ML-HSE06 hybrid DFT predicts that MgZnTe2 in P3m1 has an electronic permittivity of 6.1.
ML-HSE06 hybrid DFT predicts that Sr2Mn2Ni2F17 in P21/c has an electronic permittivity of 2.6.
ML-HSE06 hybrid DFT gives ScSi2O6 in C2/c an electronic permittivity of 2.8.
ML-PBEsol+U gives Si2Se3 in R-3c an electronic permittivity of 6.2.
ML-HSE06 hybrid DFT gives SrLaZrTaO4N2 in P21 an electronic permittivity of 5.5.
ML-r2SCAN meta-GGA predicts that LiBiO3 in R-3 has an electronic permittivity of 4.5.
ML-HSE06 hybrid DFT predicts that TiCoSb in F-43m has an electronic permittivity of 17.
ML-r2SCAN meta-GGA gives GdTa3Se9 in P21/m an electronic permittivity by r2SCAN of 13.
ML-r2SCAN meta-GGA gives IrSi3As3 in P1 an electronic permittivity by r2SCAN of 16.
ML-r2SCANh gives SrTiF6·2H2O in P21/c an electronic permittivity of 2.2.
ML-r2SCAN+U+rVV10 and HSE06 gives MnF2 in R-3m an electronic permittivity of 2.3.
ML-r2SCAN meta-GGA predicts that KYS2 in C2/c has an electronic permittivity of 4.5.
ML-HSE06 hybrid DFT predicts that SnBr2 in Pnma has an electronic permittivity of 5.3.
ML-r2SCAN meta-GGA gives MgCuO2 in Pna21 an electronic permittivity of 4.5.
ML-HSE06 hybrid DFT gives Sr2C in Fm-3m an electronic permittivity of 7.7.
ML-DFT-LDA predicts that K2Ti6O13 in C2/m has an electronic permittivity of 4.8.
ML-r2SCAN meta-GGA gives La8SmY7Al16O48 in P-1 an electronic permittivity of 4.0.
ML-r2SCAN+U and HSE06 gives Mg30MnTiO32 in P4/mmm an electronic permittivity of 3.1.
ML-r2SCAN meta-GGA gives OsPtF8 in R3c an electronic permittivity of 3.5.
ML-HSEsol predicts that Re8Se4S3O9 in I212121 has an electronic permittivity of 7.5.
ML-r2SCAN meta-GGA predicts that SrAl2O4 in P63 has an electronic permittivity of 2.8.
ML-HSE06 hybrid DFT gives Ag2ZnGeTe2S2 in Pmn21 an electronic permittivity of 7.5.
ML-HSE06 hybrid DFT gives BaS2O5 in C2/c an electronic permittivity of 2.7.
ML-r2SCAN meta-GGA gives BaNi4O5 in R-3m an electronic permittivity by r2SCAN of 5.6.